- tetragonal CuSb₄Y₂ (space group P-4m2), (112) surface: ML-r2SCAN+rVV10 surface energy γ 0.95 J m-2